Surrogate-model predictions

| Crystal | Symmetry | Case | Method | Remark | (+/0) donor level above the valence band [eV] |
|---|---|---|---|---|---|
| polar orthorhombic HfO$_2$ | Pca2$_1$ | Lu$_{Hf}$–v$_{O}$ complex | ML-estimated HSE06 hybrid DFT | shallow levels aren't counted | 3.94 |